Estimates for ideal, clean interfaces

Fm-3m Pd(111) on R-3m BaTiF6(10-10) was studied in ML-predicted r2SCAN+rVV10 (remark: this method failed a lab check: work of separation), where its work of separation equals 0.37 J m-2.
Within ML-predicted r2SCAN+rVV10, the A15 Nb3Au(111)/enargite-type Cu3PSe4(010) interface (remark: this method failed a lab check: work of separation) is found to have a work of separation of 3.15 J m-2.
the B32 LiGa(111)/trigonal CaO2H2(0001) interface was studied in ML-predicted r2SCAN+rVV10 (remark: this method failed a lab check: work of separation), where its work of separation equals 0.65 J m-2.
Within ML-predicted r2SCAN+rVV10, the tetragonal Ba2Nb5O9(001)/cubic CdSe(100) interface (remark: this method failed a lab check: work of separation) is found to have a work of separation of 1.12 J m-2.
the cubic SrMg(111)/B1 ThSe(100) interface was studied in ML-predicted r2SCAN+rVV10, where its work of separation equals 0.88 J m-2.
the trigonal Ag2F(10-10)/delafossite PtCoO2(0001) interface was studied in ML-predicted r2SCAN+rVV10, where its work of separation equals 2.86 J m-2.
Within ML-predicted r2SCAN+rVV10, the tetragonal Mo3B2(110)/hexagonal WC(10-10) interface is found to have a work of separation of 5.5 J m-2.
the orthorhombic PtSi(100)/tetragonal TaO2(110) interface was studied in ML-predicted r2SCAN+rVV10, where its work of separation equals 1.71 J m-2.
Within ML-predicted r2SCAN+rVV10, Ni(111) on KBr(001) (rock salt structure) (remark: this method failed a lab check: a work of adhesion's change between two substrates) is found to have a work of separation of 0.47 J m-2.
Au(001) on top of ZnWO4(010) was studied in ML-predicted r2SCAN+rVV10 (remark: this method failed a lab check: a work of adhesion's change between two substrates), where its work of separation equals 0.61 J m-2.
Within ML-predicted r2SCAN+rVV10, the trigonal PtSe2(0001)/tetragonal Sr2ZnN2(001) interface (remark: this method failed a lab check: work of separation) is found to have a work of separation of 0.68 J m-2.
the B2 SmRh(110)/cubic SrF2(110) interface was studied in ML-predicted r2SCAN+rVV10 (remark: this method failed a lab check: work of separation), where its work of separation equals 0.91 J m-2.